Estimates, from a fitted model

# ML-estimated a lattice parameter [ångströms]; ML-estimated highest phonon frequency [cm-1]; ML-estimated formation enthalpy [eV/atom]; ML-estimated coefficient of thermal conductivity [W/(cm K)]; ML-estimated elastic modulus [GPa]
cubic Pr3In5O12 [No. 230], 13.40 660 -2.61 0.056 164
LiCPd3 [P-62m], 5.437 780 -0.17 0.162 103
tetragonal Tb2Mg [No. 139], 4.167 180 -0.09 0.088 53
cubic Sc0.95Te0.05Al0.87O0.11 [No. 225], 9.60 420 -0.86 0.080 133
KSrCo2F7 [Fd-3m], 8.18 510 -2.96 0.0171 73
hexagonal TbBi3TeSe9 [No. 173], 7.34 220 -0.56 0.0051 42.3
cubic Sr(EuS2)2 [No. 227], 9.04 290 -2.23 0.0188 71
cubic Mg0.08La0.16Zn0.74Y1.84Fe0.18O4 [No. 227], 10.54 680 -3.31 0.0313 153